Output of a DFT surrogate for possibly hypothetical materials (not first-principles results).

Task: estimate the ML-r²SCAN result for the (010) surface of AgPS2 (C2/c).
Answer: surface energy 0.17 J/m²

Task: estimate the ML-r²SCAN result for the (11-21) facet of ordered ZrSe0.25S1.75 (P3m1).
Answer: surface energy 0.45 J/m²

Q: What does ML-r²SCAN give for the (111) facet of OsNi7 (Fm-3m)?
A: The surface energy is 2.16 J/m².

Task: estimate the ML-r²SCAN result for the (131) facet of PbPt3O6 (Cmcm).
Answer: surface energy 1.04 J/m²

Q: What does ML-r²SCAN give for the (130) facet of Y4N2O9 (Pbam)?
A: The surface energy is 0.74 J/m².

Task: estimate the ML-r²SCAN result for the (100) surface of TlSF (P4/nmm).
Answer: surface energy 0.18 J/m²

Q: What does ML-r²SCAN give for the (001) facet of Po3CaO (Imma)?
A: The surface energy is 0.21 J/m².

Q: What does ML-r²SCAN give for the (115) surface of BaAg2P4 (Fddd)?
A: The surface energy is 0.56 J/m².

Task: estimate the ML-r²SCAN+rVV10 result for the (001) facet of Mn6Se7 (P21/m).
Answer: surface energy 0.43 J/m²

Task: estimate the ML-r²SCAN result for the (110) facet of Ba4Ir3Ga20 (Pm-3n).
Answer: surface energy 0.80 J/m²

Q: What does ML-r²SCAN give for the (010) surface of Co3Pt7 (Pmmm)?
A: The surface energy is 2.05 J/m².

Task: estimate the ML-r²SCAN+rVV10 result for the (21-30) facet of Y2GaN (P63/mmc).
Answer: surface energy 1.23 J/m²

Q: What does ML-r²SCAN give for the (210) facet of InN (Fm-3m)?
A: The surface energy is 1.30 J/m².

Q: What does ML-r²SCAN give for the (311) facet of BaLaGa3O7 (Cmm2)?
A: The surface energy is 1.15 J/m².

Q: What does ML-r²SCAN give for the (10-14) facet of Y3SnN2 (P63/mmc)?
A: The surface energy is 1.28 J/m².

Q: What does ML-r²SCAN give for the (041) facet of EuRuB4 (Pbam)?
A: The surface energy is 2.17 J/m².

Q: What does ML-r²SCAN give for the (100) facet of Ni15Zn4Sn (P4/mmm)?
A: The surface energy is 2.02 J/m².

Q: What does ML-r²SCAN+rVV10 give for the (001) facet of Ag8Au3 (C2/m)?
A: The surface energy is 1.26 J/m².

Q: What does ML-r²SCAN+rVV10 give for the (010) surface of LaYTe4S2 (Amm2)?
A: The surface energy is 0.24 J/m².

Q: What does ML-PBEsol give for the (10-10) facet of MgBi (P-6m2)?
A: The surface energy is 0.39 J/m².

Q: What does ML-r²SCAN give for the (111) facet of ZrMg2Zn (Fm-3m)?
A: The surface energy is 1.16 J/m².

Task: estimate the ML-r²SCAN result for the (010) facet of ordered In0.75Ga0.25 (Cmcm).
Answer: surface energy 0.35 J/m²

Task: estimate the ML-r²SCAN result for the (0001) surface of Ti5Al5Hg2Mo3 (R-3m).
Answer: surface energy 0.96 J/m²

Q: What does ML-r²SCAN give for the (221) facet of ScNb3As4 (Pm-3m)?
A: The surface energy is 0.87 J/m².